ML-DFT (r2SCAN) gives a (0001) slab of Cu3Se2S (P63/mmc) a work function of 5.15 eV.
ML-BEEF-vdW, on RPBE's structures gives a (100) slab of ZnY2Se4 (Pnma) an adsorption energy of H by BEEF-vdW of 1.24 eV.
ML-DFT (r2SCAN) gives an isolated Te impurity in Zr (zirconium) (P63/mmc) a heat of solution from its element of -1.09 eV.
ML-DFT (r2SCAN) predicts that Fe4ZrSc2Si4 (Immm) has a resistivity at 300 K of 89 μΩ cm.